GdZrInBr8 (space group #5) by ML-r2SCAN+rVV10 (remark: without LO-TO splitting) → maximum zone-center phonon frequency (no LO-TO splitting) 229 cm-1
Rb2TiP2 (space group #72) by ML-r2SCAN+rVV10 (remark: without LO-TO splitting) → maximum zone-center phonon frequency (no LO-TO splitting) 423 cm-1
strontium orthogermanate (space group #70) by ML-r2SCAN meta-GGA (remark: without LO-TO splitting) → maximum zone-center phonon frequency (no LO-TO splitting) 754 cm-1
Ba6Rh2AsI3 (space group #12) by ML-r2SCAN+rVV10 (remark: without LO-TO splitting) → maximum zone-center phonon frequency (no LO-TO splitting) 162 cm-1
phosphorus pentoxide (space group #31) by ML-r2SCAN+U (remark: without LO-TO splitting) → maximum zone-center phonon frequency (no LO-TO splitting) 1406 cm-1
Sc3NiO6 (space group #146) by ML-r2SCAN+U (remark: without LO-TO splitting) → maximum zone-center phonon frequency (no LO-TO splitting) 638 cm-1
Mn3BeGePd9O27 (space group #166) by ML-r2SCAN meta-GGA (remark: without LO-TO splitting) → maximum zone-center phonon frequency (no LO-TO splitting) 690 cm-1
Ti(SeO4)2 (space group #12) by ML-r2SCAN+rVV10 (remark: without LO-TO splitting) → maximum zone-center phonon frequency (no LO-TO splitting) 1047 cm-1
Te2MgBiAs (space group #36) by ML-r2SCAN+rVV10 (remark: without LO-TO splitting) → maximum zone-center phonon frequency (no LO-TO splitting) 254 cm-1
SiPd(CO3)2 (space group #148) by ML-r2SCAN meta-GGA (remark: without LO-TO splitting) → maximum zone-center phonon frequency (no LO-TO splitting) 1529 cm-1
CuZnTiO4 (space group #74) by ML-r2SCAN+U (remark: without LO-TO splitting) → maximum zone-center phonon frequency (no LO-TO splitting) 694 cm-1
magnesium cyanamide (space group #166) by ML-r2SCAN+rVV10 (remark: without LO-TO splitting) → maximum zone-center phonon frequency (no LO-TO splitting) 2198 cm-1
AgZn2AlTe4 (space group P-1) by ML-r2SCAN meta-GGA (remark: without LO-TO splitting) → maximum zone-center phonon frequency (no LO-TO splitting) 314 cm-1
PtSnS4 (space group #12) by ML-r2SCAN+rVV10 (remark: without LO-TO splitting) → maximum zone-center phonon frequency (no LO-TO splitting) 348 cm-1
CaPtIn2 (space group Cmcm) by ML-r2SCAN meta-GGA (remark: without LO-TO splitting) → maximum zone-center phonon frequency (no LO-TO splitting) 187 cm-1
Ag2YAlS4 (space group #82) by ML-r2SCAN meta-GGA (remark: without LO-TO splitting) → maximum zone-center phonon frequency (no LO-TO splitting) 422 cm-1